formula, space group, theory, result
BaBr2Ag4Zn, "R-3m, no. 166", ML-r2SCAN meta-GGA, ħω_p 3.48 eV
Au3Sb, "Cmcm, no. 63", ML-r2SCAN meta-GGA, ħω_p 5.55 eV
IrSi11, I41/amd, ML-r2SCAN meta-GGA, ħω_p 2.26 eV
SrPdGaAl, "R3m, no. 160", ML-r2SCAN meta-GGA, ħω_p 5.11 eV
Ca3Nb3Ge2O8, "R-3m, no. 166", ML-r2SCAN meta-GGA, ħω_p 2.44 eV
La4Al15Zn16N5, "R-3m, no. 166", ML-r2SCAN meta-GGA, ħω_p 2.98 eV
V3Se4, "Pbam, no. 55", ML-r2SCAN meta-GGA, ħω_p 0.54 eV
Ba9Ca18ZnGa6Ge2, "C2/m, no. 12", ML-r2SCAN meta-GGA, ħω_p 1.08 eV
La3Ge4PtW3, "I4mm, no. 107", ML-r2SCAN meta-GGA, ħω_p 2.46 eV
Mg4Rh5In, R-3m, ML-r2SCAN meta-GGA, ħω_p 6.18 eV
Sr8RhPdAu2, "P2/m, no. 10", ML-r2SCAN meta-GGA, ħω_p 2.24 eV
Mg3Sn5, "Pmn2_1, no. 31", ML-r2SCAN meta-GGA, r2SCAN plasma frequency 5.63 eV
PdPtGe, "P-62m, no. 189", ML-r2SCAN meta-GGA, ħω_p 3.88 eV
InSn2, "Imma, no. 74", ML-r2SCAN meta-GGA, ħω_p 8.39 eV
Rh4Sn3Ni, Pm, ML-r2SCAN meta-GGA, ħω_p 3.53 eV
ZrMn3Ga12, "P4/mmm, no. 123", ML-r2SCAN meta-GGA, ħω_p 3.78 eV
RhAl2, I4/mmm, ML-r2SCAN meta-GGA, ħω_p 4.92 eV
Hf3SnN, "Cmcm, no. 63", ML-r2SCAN meta-GGA, r2SCAN plasma frequency 3.58 eV
La3TlIn2Pb, Pmm2, ML-r2SCAN meta-GGA, ħω_p 2.19 eV
Gd2RuB6, "R32, no. 155", ML-r2SCAN meta-GGA, ħω_p 1.40 eV
ErTiAlAs2Pt2, I-4m2, ML-r2SCAN meta-GGA, ħω_p 2.08 eV
Ir2MoO7, "Cmc2_1, no. 36", ML-r2SCAN+rVV10, ħω_p 1.78 eV
Zr12Ta3Ga, "Pmmn, no. 59", ML-r2SCAN meta-GGA, ħω_p 2.74 eV
Y2FeAl4Ge2, I4/mmm, ML-r2SCAN meta-GGA, ħω_p 2.25 eV